Estimates only: a machine-learned model predicted what each named method would give, and no value below is a calculation or measurement. Some random noise has been added.

Surrogate r2SCAN work of separation (relaxed, with the impurity staying on whichever surface gives the lower energy) for Pt(111) on B-ended rhenium diboride-type ReB2(0001) with Cl at 0.86 monolayer coverage trapped beneath the film (remark: not checked against measurements): about 0.97 J/m².
The short answer is that the surrogate HSE06 neutral-pair binding energy (positive when the pair is more stable than its separate neutral parts) for a defect pair in GaP (F-43m) with the Cl_i defect next to an extra Na atom between lattice sites is about 2.0 eV.
The table lists the surrogate r2SCAN+rVV10 relaxed work of separation for NiGe(011) (MnP structure) covered first with Mg at a dose of 1.2e15 cm^-2 and then with Sb(0001) (remark: this method has passed no lab check, and failed one on pairs that react) as 1.43 J/m².
The surrogate r2SCAN functional places the best-site segregation energy (interface minus semiconductor interior) for substitutional S on the Si site at the interface that Si(001) forms with Zn (remark: an idealized interface) at about -2.1 eV.
